Machine-learning estimates, not calculations

According to surrogate HSE06, C at a site normally held by La next to the Al_La substitutional defect in hexagonal La2O3 has a pair binding energy (Al_La(-1) + C_La(-5) → Al_La–C_La(-6)) of 0.16 eV.

According to surrogate HSE06, Be on Hf's site next to F on O's site in monoclinic HfO2 has a fixed-charge binding energy (q = +1) of 0.64 eV.

At the ML-estimated HSE06 level, the Be_i-Cr_i pair in wurtzite ZnO [P63mc] shows a reaction energy gain for Be_i(+2) + Cr_i(+1) → Be_i–Cr_i(+3) of -0.71 eV.

At the surrogate HSE06 level, a complex of an oxygen vacancy and a vacancy on the zirconium site in monoclinic ZrO2 shows a neutral-state association energy of 5.96 eV.

According to ML-estimated HSE06, W on Ga's site next to interstitial Ga in wurtzite GaN has a binding energy (attraction positive) for W_Ga(+1) + Ga_i(+2) → W_Ga–Ga_i(+3) of 0.67 eV.

According to estimated HSE06, Fe in place of one Ga atom beside an Al atom occupying a Ga site in β-Ga2O3 has a binding energy (positive if they attract) (Al_Ga(0) + Fe_Ga(+1) → Al_Ga–Fe_Ga(+1)) of 0.03 eV.

According to estimated HSE06, Ga substituting for Mo with the S_i defect as its nearest neighbour in 2H-MoS2 [P63/mmc] has a reaction energy gain for Ga_Mo(-3) + S_i(0) → Ga_Mo–S_i(-3) of 0.84 eV.

At the ML-estimated HSE06 level, Pd replacing a Si atom next to Sb substituting for Si in diamond cubic Si [Fd-3m] shows a binding energy (positive if they attract) (Pd_Si(-1) + Sb_Si(+1) → Pd_Si–Sb_Si(0)) of 0.56 eV.

According to ML-HSE06, Cl at an interstitial site as a nearest neighbour of the P-on-Ge substitution in germanium has a binding energy (positive if they attract) (P_Ge(+1) + Cl_i(0) → P_Ge–Cl_i(+1)) of 0.31 eV.

At the estimated HSE06 level, Mo replacing a Cu atom paired with the Cu vacancy in cuprite Cu2O shows a Fermi-level-dependent binding energy at mid-gap of 0.74 eV.

According to ML-estimated HSE06, one Be atom in place of a host Si atom as a nearest neighbour of Se substituting for C in 3C-SiC has a stabilization energy of the pair in Be_Si(-2) + Se_C(+2) → Be_Si–Se_C(0) of 3.15 eV.

At the ML-predicted HSE06 level, Sn on Al's site next to a vacancy of O in alpha-Al2O3 [R-3c] shows a pair binding energy at total charge 0 of 2.37 eV.